{"compound": "MgB2 (magnesium diboride)", "space_group": "#194", "system": "(10-10)-oriented surface", "method": "an ML model of the study of adsorption in HSE06 (starting from r2SCAN's structures)", "HSE06 adsorption energy of S [eV]": -2.29}
{"compound": "zirconium disilicide (010) (Cmcm) on a scandium nitride (100) (Fm-3m) substrate, coincidence cell 2", "method": "ML-r2SCAN+rVV10", "remark": "this method failed a lab check", "interface separation energy [J/m2]": 1.83}
{"compound": "Sr6Ba6TeAs4O", "space_group": "#164", "method": "ML-r²SCAN", "intraband plasma frequency [eV]": 1.34}
{"compound": "lanthanum disilicate (100) (P21/c) on a KDyS2(0001) (R-3m) substrate", "method": "ML-r2SCAN+rVV10", "remark": "this method failed a lab check", "interface separation energy [J/m2]": 0.94}
{"compound": "GeAsO", "space_group": "#5", "method": "ML-r²SCAN", "r2SCAN high-frequency relative permittivity": 6.87}
{"compound": "Hf-ended strontium hafnate (010)/bismuth(0001) interface", "method": "ML-r2SCAN+rVV10 with HSE06 band edges", "Ec − EF at the interface [eV]": 3.12}
{"compound": "HgCoFe4O8 (mercury cobalt iron oxide)", "space_group": "#216", "method": "ML-HSE", "ε∞": 5.53}
{"compound": "copper monotelluride (001) (Pmmn) on a gold(III) oxide (010) (Fdd2) substrate", "method": "ML-r2SCAN+rVV10", "remark": "this method failed a lab check", "interface separation energy [J/m2]": 0.95}